These calculated values have been blurred a little, so none is exact

Calculations on the Cd_Ga-V_Ga pair in wurtzite GaN with approximate HSE06 (remark: Cd_Ga–v_Ga(+2) can rearrange into a lower defect; the host may rearrange around Cd_Ga–v_Ga(+2); Cd_Ga–v_Ga can rearrange into a lower defect) yield a fixed-charge binding energy for Cd_Ga(+1) + v_Ga(+1) → Cd_Ga–v_Ga(+2) of 1.98 eV.
Calculations on Sn on interstitial sites in charge state +2 in Cu2O (cuprite) with approximate r2SCAN yield a hopping barrier for long-range diffusion (in all three dimensions) of 0.33 eV.